# Learned estimates of DFT results for materials that may not exist (not calculations)

Crystal; Space group; Method; Reflectance (dip in reflectance) [%]
Co3CuGa4; P4/mmm; ML-r2SCAN+rVV10; 40.3
ordered Ba2PuSI1.5Br1.5; Pm; ML-r2SCAN+rVV10; 10.5
Ta2TiP9Rh6; Pmma; ML-r²SCAN; 46.3
In9Se8; P-6m2; ML-r2SCAN+rVV10; 26.7
Ba2Pd6SiSb; R-3m; ML-r²SCAN; 43.7
AlNb2Co5; I4/mmm; ML-r²SCAN; 51.3
Mg4Ni2Ga3; C2/m; ML-r²SCAN; 53.7
Y3Sb2Pt; P4/mmm; ML-r²SCAN; 37.2
Ca2Y6In3Ru9; Imm2; ML-r²SCAN; 45.9
Y3Rh4In; R-3m; ML-r²SCAN; 35.3
SrCuAuAs2; C2/m; ML-r²SCAN; 37.7
Sr4AlAg6Ge3; Cmc2_1; ML-r²SCAN; 46.9
K2TlCu2Cl7; I4/mmm; ML-r2SCAN+rVV10; 3.3
Sr2Mg2Nb15; R-3m; ML-r²SCAN; 53.8
ScMg2Cu3; P4/mmm; ML-r²SCAN; 52.1
Sc2PdCo; Fm-3m; ML-r²SCAN; 35.8